# Approximate values from a learned model

Crystal & Theory & Remark & Electron barrier [eV] \\
\hline
orthorhombic GeAsSe (001) covered by hexagonal V2AlC (0001) & ML-r2SCAN+rVV10 with HSE06 band edges & this method failed a lab check & 1.3 \\
wurtzite-stannite Cu2ZnSiS4 (110) covered by TaN (10-10) (P-6m2) & ML-r2SCAN+rVV10 with HSE06 band edges & this method failed a lab check & 2.1 \\
C-type Lu2O3 (100) covered by cubic TbHg (100) & ML-r2SCAN+rVV10 with HSE06 band edges & this method failed a lab check; 4f levels left out & 0.9 \\
cubic InAs (100) covered by hexagonal SrAg5 (10-10) & ML-r2SCAN+rVV10 with HSE06 band edges & this method failed a lab check & -0.3 \\